{"compound": "La2Pd3CuIn2", "space_group": "R3m", "method": "ML-DFT (r2SCAN)", "plasma frequency [eV]": 4.42}
{"compound": "Ba2IrPtSi6", "space_group": "#225", "method": "ML-DFT (r2SCAN)", "plasma frequency [eV]": 3.39}